Rough figures, taken from calculations and perturbed at random

Q: What does approximate HSE06 give for a silicon vacancy beside fluorine in place of one carbon atom in 4H-SiC (remark: v_Si can rearrange into a lower defect)?
A: The complex binding energy for total charge 0 is 4 eV.